Machine-learning estimates, not calculations

We ran estimated HSE06 on a complex of Ge substituting for Si and a Mn interstitial in diamond cubic Si (remark: shallow levels aren't counted) and found that its CBM-referenced depth of ε(+1/0) is 0.14 eV.

We ran surrogate HSE06 on the 1NN complex of substitutional Ga on the C site with one S atom in place of a host C atom in 4H-SiC and found that its charge-conserving binding energy for Ga_C(-1) + S_C(+2) → Ga_C–S_C(+1) is 0.92 eV.

We ran ML-predicted HSE06 on the nearest-neighbour pair of a single Mn interstitial and a single Zn atom replacing Ga in hexagonal GaN (remark: shallow levels aren't counted) and found that its energy of the 0/-1 transition above the valence band top is 2.96 eV.

When the Sr_Hf-Na_i complex in polar orthorhombic HfO2 in Pca21 is calculated with ML-HSE06, the binding energy of the neutral pair is 4.79 eV.

When migration of interstitial W in Al2O3 in C2/m (θ-phase, charge +3) is calculated with ML-predicted r2SCAN, the long-range migration barrier is 1.58 eV.

When the I-on-O substitution and Re on the Zr sublattice on neighbouring sites in monoclinic ZrO2 in P21/c is calculated with estimated HSE06 (remark: shallow levels aren't counted), the +6/+4 level, VBM-referenced is 0.22 eV.

We ran estimated HSE06 on a single Si atom replacing In as a nearest neighbour of a single Ca atom replacing In in bixbyite In2O3 (remark: shallow levels aren't counted) and found that its position of the +2/+1 level above the VBM is 0.36 eV.

When the Hf_In-Zn_In pair in crystalline InGaZnO4, with Ga and Zn ordered in rows is calculated with ML-estimated HSE06, the binding energy (positive if they attract) (Hf_In(+1) + Zn_In(-1) → Hf_In–Zn_In(0)) is 0.44 eV.

We ran ML-HSE06 on Si on N's site next to interstitial Ni in wurtzite AlN in P63mc and found that its binding energy of the +3 complex is 0.45 eV.

We ran ML-HSE06 on the I_O-P_O complex in orthorhombic Si2N2O and found that its binding energy for all-neutral constituents is 3.46 eV.

We ran ML-predicted HSE06 on a complex of C in place of one Si atom and Li in place of one Si atom in α-quartz SiO2 and found that its binding energy in the neutral charge state is 1.6 eV.

When the nearest-neighbour pair of the Zr_Y substitutional defect and substitutional P on the O site in cubic Y2O3 in Ia-3 is calculated with ML-estimated HSE06, the binding energy of the pair in charge state -2 is 0.51 eV.

We ran surrogate HSE06 on the Zr-on-Hf substitution next to the Sn_Si substitutional defect in HfSiO4 in I41/amd and found that its binding energy for Sn_Si(-2) + Zr_Hf(0) → Sn_Si–Zr_Hf(-2) is 0.37 eV.

When the Al_C-O_i complex in diamond (C) is calculated with surrogate HSE06, the binding energy (Fermi level at mid-gap) is 0.91 eV.

We ran ML-predicted HSE06 on the 1NN complex of Mn at a site normally held by Sn with the N_O substitutional defect in rutile SnO2 (remark: shallow levels aren't counted) and found that its transition level above valence band (0/-1) is 2.5 eV.

We ran ML-HSE06 on the O_i defect in the first coordination shell of a vacancy left by a missing Hf atom in HfZrO4 in Pc (an ordered alloy) and found that its complex binding energy, v_Hf(-2) + O_i(0) → v_Hf–O_i(-2) is 1.98 eV.

When Ga on As's site next to O on As's site in CuAu-type InGaAs2 (an ordered alloy) is calculated with ML-estimated HSE06, the binding energy when E_F lies at mid-gap is 0.56 eV.

We ran estimated HSE06 on Fe on Ga's site next to Te on O's site in β-Ga2O3 and found that its binding energy (positive if they attract) (between neutral defects) is 0.18 eV.

We ran surrogate HSE06 on one Li atom in an interstitial position and Re occupying one Ga site side by side in zinc-blende GaAs and found that its binding energy of the pair in charge state +2 is -0.19 eV.

When the Al_Sc-B_Sc pair in bixbyite Sc2O3 is calculated with ML-predicted HSE06 (remark: shallow levels aren't counted), the transition level above valence band (0/-2) is 5.29 eV.

When an Al_Ge substitution next to Be on the Ge site in diamond-cubic Ge in Fd-3m is calculated with ML-predicted HSE06, the binding energy of the -2 complex is -0.45 eV.

When As on S's site next to interstitial vanadium (V, which isn't a vacancy) in 2H-MoS2 in P63/mmc is calculated with estimated HSE06 hybrid DFT (remark: shallow levels aren't counted), the (1+/0) level relative to the valence band maximum is 1.2 eV.

When a nearest-neighbor pair of Sc on the Si site and a Ge atom occupying a Si site in β-Si3N4 in P63/m is calculated with surrogate HSE06, the binding energy (positive if they attract) (Ge_Si(-2) + Sc_Si(-1) → Ge_Si–Sc_Si(-3)) is -0.68 eV.

We ran ML-estimated HSE06 on the K_Sn substitutional defect in the first coordination shell of substitutional Ge on the Sn site in litharge-type SnO and found that its binding energy (positive if they attract) (Ge_Sn(0) + K_Sn(-1) → Ge_Sn–K_Sn(-1)) is 0.15 eV.

When P in place of one Zn atom paired with a S atom occupying an O site in zincite (ZnO) is calculated with ML-predicted HSE06, the defect-pair binding energy for P_Zn(+1) + S_O(0) → P_Zn–S_O(+1) is 0.29 eV.

When the Ru interstitial with charge +1 in LiTaO3 (rhombohedral) is calculated with surrogate HSE06, the rate-limiting migration barrier is 1.88 eV.

We ran estimated HSE06 on a complex of a W vacancy and an extra, interstitial F atom in bulk 2H-WS2 and found that its binding energy (positive if they attract) (between neutral defects) is 0.95 eV.

When Si in place of one O atom beside substitutional Nb on the Ti sublattice in tetragonal SrTiO3 is calculated with estimated HSE06 (remark: shallow levels aren't counted), the ε(+3/+1) above the valence band maximum is 2.27 eV.

We ran surrogate r2SCAN meta-GGA on Co-vacancy-assisted migration of Co-site vanadium in hcp Co in P6_3/mmc and found that its migration barrier is 0.77 eV.

We ran ML-HSE06 on the nearest-neighbour configuration of the Ta-on-Zn substitution and Re at a site normally held by Zn in cubic ZnSe (remark: shallow levels aren't counted) and found that its +1/0 level, VBM-referenced is 1.85 eV.

We ran surrogate HSE06 on the Ca-on-B substitution immediately neighbouring an empty N lattice site in h-BN and found that its binding energy (attraction positive) for Ca_B(-1) + v_N(+1) → Ca_B–v_N(0) is 4.81 eV.

When substitutional Li on the W site immediately neighbouring Nb substituting for W in bulk 2H-WSe2 is calculated with ML-HSE06, the binding energy for Li_W(+1) + Nb_W(-1) → Li_W–Nb_W(0) is 0.7 eV.